# Approximate values from a learned model (not simulated directly)

[ML-HSE06+SOC] In0.1875Al0.125Ga0.6875N/In0.375Al0.625N heterojunction, (0001) orientation, at the in-plane lattice constant of AlN (remark: this method failed a lab check): E_v(In0.1875Al0.125Ga0.6875N) - E_v(In0.375Al0.625N) = 0.06 eV
[ML-r2SCAN] Sn [I41/amd], isolated W impurity: solution enthalpy referenced to the pure solute element = 3.08 eV
[ML-r²SCAN with HSE06's shift] amorphous Ba52Ti48 oxide (remark: a learned potential made the glass; this method failed a lab check): predicted optical band gap (Tauc) = 4.79 eV
[ML-r2SCAN] Fe0.81Co0.11B0.08 glass (remark: a learned potential made the glass): ΔE_form = 0.08 eV per atom
[ML-r2SCAN] Sr3Ga2Ru3O12(110) surface [Ia-3d]: valence band maximum below the vacuum level = 3.95 eV
[ML-r²SCAN+rVV10 with HSE06 band edges] CsSnSe3 [P-1], F_Se center (remark: further charges may be stable): (0/−) acceptor level above the valence band = 1.33 eV
[ML-r²SCAN+rVV10 with HSE06 band edges] WB (001)/BaF2 (111) stack, fit 3 (remark: this method failed a lab check): Φ_Bn = 2.98 eV
[ML-r2SCAN] Ca3Co on amorphous HfO2 with 2 O/nm² between them (remark: a learned potential made the glass): unrelaxed work of adhesion = 2.95 J/m²